All results below come from a machine-learned surrogate that estimates what the named method would give; none is a calculation or measurement. Some random noise has been added.

With the estimated r2SCAN functional, the relaxed interfacial work of separation for NiAl(110) on TaN(110) (rock salt structure) with 8.6e14 O atoms per square centimetre between them (remark: not checked against measurements) works out to 0.0 J/m².
For the first-neighbour pair formed by the Zn_i defect and Cu at a site normally held by Si in silicon, estimated HSE06 gives the pair stabilization energy (energy saved by combining two neutral defects into a neutral complex) as 2.1 eV.
In this work, the relaxed adhesion energy (work per area to split the interface, minimized over which surface keeps the impurity) for Cu(111) on Ti2N(111) (anti-rutile structure) with F at a coverage of 1/3 ML where the two meet (remark: this method has passed no lab check, and failed one on pairs that react) at the estimated r2SCAN+rVV10 level is about 0.5 J/m2.
At the estimated HSE06 level, the binding energy (separated minus paired, all defects neutral) for zircon, ZrSiO4 with the Ru interstitial sitting right next to one P atom in place of a host Zr atom is 4.6 eV.
For the Pd_Si substitutional defect in the first coordination shell of the Br-on-Si substitution in silicon, the complex binding energy (sum of the two neutral formation energies minus that of the neutral pair) expected from estimated HSE06 is 2.2 eV.
In this work, the energy of segregation (dopant at the optimal interface site minus dopant in the semiconductor) for a substitutional N atom at the interface of Ge(111) with an overlayer of TiGe2 (remark: an idealized interface) at the estimated r2SCAN level is -3.12 eV.
System: In on the Si sublattice at the plane of contact between amorphous SiO2 and SiGe3(001) (remark: an idealized interface; a learned potential made the glass); functional: estimated r2SCAN; interfacial segregation energy (energy at the preferred interface site, taking the semiconductor interior as zero): -0.70 eV.
For a system consisting of the nearest-neighbour configuration of Co occupying one Ge site and an extra Ag atom between lattice sites in Ge (Fd-3m), the estimated HSE06 neutral binding energy (referenced to the two isolated neutral defects, positive if pairing is favoured) is about 1.6 eV.
Q: What is the estimated r2SCAN segregation energy (dopant energy at the best interface site minus that inside the semiconductor) for the Mg-on-Si substitution at the interface of Cd (hcp) on Si(111) (remark: an idealized interface)? A: about -1.49 eV.
